Output of a DFT surrogate:

AgGaO4Si (01-12) [R3c] by ML-r2SCAN -> filled surface states above valence top 0.56 eV
NiO17Rh5Sr6 (01-12) [R32] by ML-r2SCAN+U -> filled surface states above valence top 0.188 eV
lithium barium fluoride (1 0 3) [Pnma] by ML-r2SCAN -> filled surface states above valence top 0.442 eV
CoCsN2O7 (0 0 1) [P2_1/c] by ML-r2SCAN+U -> filled surface states above valence top 0.180 eV